These calculated values have been blurred a little, so none is exact.

In the approximate r2SCAN meta-GGA description of the titanium–vacancy pair moving on the nickel sublattice in Ni (Fm3̄m, #225, fcc), the solute-vacancy binding energy (positive if they attract) is about 0.1 eV.
The approximate r2SCAN meta-GGA number for the solute-vacancy binding energy (positive if they attract) of the zinc–vacancy pair moving on the platinum sublattice in Pt (Fm3̄m, #225, fcc) is about -0.10 eV.
We consider the palladium–vacancy pair moving on the ruthenium sublattice in Ru (P6₃/mmc, #194, hcp), for which the approximate r2SCAN meta-GGA solute-vacancy binding energy (positive if they attract) is 0.25 eV.
The approximate r2SCAN meta-GGA number for the solute-vacancy binding energy (positive if they attract) of the indium–vacancy pair moving on the silver sublattice in Ag (Fm3̄m, #225, fcc) is about 0.11 eV.
What does approximate r2SCAN meta-GGA give for the solute-vacancy binding energy (positive if they attract) of the vanadium–vacancy pair moving on the tungsten sublattice in W (Im3̄m, #229, bcc)? about -0.11 eV.
Property: solute-vacancy binding energy (positive if they attract); system: Al migration by the vacancy mechanism in Ti (P63/mmc, hcp, on Ti's site, paired with a vacancy of Ti); approximate r2SCAN meta-GGA value: 0.08 eV.
Evaluating the solute-vacancy binding energy (positive if they attract) for the rhenium–vacancy pair moving on the tantalum sublattice in Ta (Im3̄m, #229, bcc) with approximate r2SCAN meta-GGA gives 0.17 eV.
What does approximate r2SCAN meta-GGA give for the solute-vacancy binding energy (positive if they attract) of Ge migration by the vacancy mechanism in Ti (P63/mmc, hcp, on Ti's site, paired with a vacancy of Ti)? about 0.2 eV.
Approximate r2SCAN meta-GGA puts the solute-vacancy binding energy (positive if they attract) for Ta migration by the vacancy mechanism in Ti (P63/mmc, hcp, on Ti's site, paired with a vacancy of Ti) at about 0.1 eV.
The table lists the approximate r2SCAN meta-GGA solute-vacancy binding energy (positive if they attract) for the niobium–vacancy pair moving on the gold sublattice in Au (Fm3̄m, #225, fcc) as about 0.0 eV.
The value we adopt for the approximate r2SCAN meta-GGA solute-vacancy binding energy (positive if they attract) of the manganese–vacancy pair moving on the ruthenium sublattice in Ru (P6₃/mmc, #194, hcp) is about 0.14 eV.
Checked the approximate r2SCAN meta-GGA solute-vacancy binding energy (positive if they attract) for the magnesium–vacancy pair moving on the gold sublattice in Au (Fm3̄m, #225, fcc) and got 0.00 eV.
Approximate r2SCAN meta-GGA solute-vacancy binding energy (positive if they attract) for the tantalum–vacancy pair moving on the molybdenum sublattice in Mo (Im3̄m, #229, bcc): about -0.03 eV.
[approximate r2SCAN meta-GGA] The solute-vacancy binding energy (positive if they attract) for Pt migration by the vacancy mechanism in Cu (Fm-3m, fcc, on Cu's site, paired with a vacancy of Cu) is 0.04 eV.
Next is the vanadium–vacancy pair moving on the aluminum sublattice in Al (Fm3̄m, #225, fcc), where approximate r2SCAN meta-GGA puts the solute-vacancy binding energy (positive if they attract) at 0.1 eV.
For In migration by the vacancy mechanism in Rh (Fm-3m, fcc, on Rh's site, paired with a vacancy of Rh), the solute-vacancy binding energy (positive if they attract) expected from approximate r2SCAN meta-GGA is about 0.2 eV.
For the palladium–vacancy pair moving on the titanium sublattice in Ti (P6₃/mmc, #194, hcp), the approximate r2SCAN meta-GGA solute-vacancy binding energy (positive if they attract) is about 0.07 eV.
